Surrogate-model predictions for known or invented materials.

Y7Nb22SO21 (I-42m) was studied in ML-DFT-r2SCAN, where its vibrational free energy (1000 K) equals -258 meV/atom.
Within ML-r2SCAN+rVV10, a-ZrSbSe (atomic ratio Zr:Sb:Se = 40:15:45) (remark: a learned potential made the glass) is found to have a mean coordination of 6.2.
Within ML-r2SCAN+rVV10, Ba(110) on AlF3(10−10) (rhombohedral trifluoride structure) (remark: this method failed a lab check) is found to have a contact angle of 25 degrees.
Within ML-r2SCAN+rVV10, Al4TaMn (P3) is found to have a unscreened plasma energy of free electrons of 2.14 eV.
Within ML-DFT-r2SCAN, ZrCoCu (Cmcm) is found to have an elastic constant (C13) of 116 GPa.
Within ML-DFT-r2SCAN, Ga3Os4Mg (R-3m) is found to have a hydrostatic bulk modulus of 228 GPa.
RhLa8Te4S3 (R-3m) was studied in ML-DFT-r2SCAN, where its interband ε2 (3 eV) equals 6.42.
Eu4AlHS5Br2 (P21/c) was studied in ML-r2SCAN+rVV10, where its isochoric specific heat at 298 K equals 0.299 J/(g K).
Si9GeH38C32 (C2/c) was studied in ML-r2SCAN + SOC, where its valence spin splitting coefficient α equals 0.0000 eV Å.
Within ML-DFT-r2SCAN, Pd4Yb3Ge4 (Immm) is found to have an elastic constant (C33) of 179 GPa.
Within ML-r2SCAN and r2SCAN+rVV10, SnMg2Dy6S13 (C2/m) is found to have a reflectance below the gap of 0.184.
Within ML-DFT-r2SCAN, Ta2CuPdLa (P4/nmm) is found to have an interband ε2 (3 eV) of 14.2.